Machine-learning estimates

| crystal | symmetry | system | theory | remark | result |
|---|---|---|---|---|---|
| amorphous zirconium aluminum gallium oxide (Al/(Zr+Al+Ga) = 0.13, Ga/(Zr+Al+Ga) = 0.06) | - | - | ML-r2SCAN+rVV10 | a learned potential made the glass | Young's modulus 140 GPa |
| K2SnAs2 | Ibam | - | ML-r2SCAN+rVV10 | - | predicted band gap 1.24 eV |
| SmPtSn | P-62m | (11-20) surface | ML-r²SCAN | - | surface energy 1.22 J/m2 |
| NaTmS2(0001) [R-3m] with a KF(100) [Fm-3m] overlayer | - | - | ML-r2SCAN+rVV10 with HSE06 band edges | 4f levels left out | valence offset (film less substrate) -3.67 eV |
| CaSnTeSe | Pm-3 | - | ML-r2SCAN and r2SCAN+rVV10 | - | static dielectric constant 50.8 |
| In3NpO4(OH)2·6H2O | C2/c | - | ML-r2SCAN+rVV10 | - | hole mass 34 m_e |
| amorphous Sn–Ge–Sb–Te (2 at.% Sn, 70 at.% Ge, 11 at.% Sb and 17 at.% Te) | - | - | ML-r2SCAN with HSE06's shift | a learned potential made the glass; this method failed a lab check | predicted Tauc gap 0.27 eV |
| SrCuIn5 | P4mm | (101) surface | ML-PBEsol | - | work function 3.45 eV |
| Pt4AlSn3Te4 | P1 | - | ML-r2SCAN+rVV10 | - | formation energy -0.56 eV/atom |
| amorphous Ni–Mo–La–Ti (43 at.% Ni, 31 at.% Mo, 21 at.% La and 5 at.% Ti) | - | - | ML-r²SCAN | a learned potential made the glass | formation energy 0.04 eV/atom |
| TaN(10-10) [P-6m2]/ZnGeAs2(110) [I-42d] | - | - | ML-r2SCAN+rVV10 with HSE06 band edges | this method failed a lab check | electron barrier 0.51 eV |
| C12H20GePSi | P2_1 | - | ML-r2SCAN+rVV10 | - | formation energy -0.08 eV/atom |